Estimates, from a fitted model

This thesis concerns the titanium oxide Ti2O5, which has an ML-estimated formation energy of -2.9 eV/atom.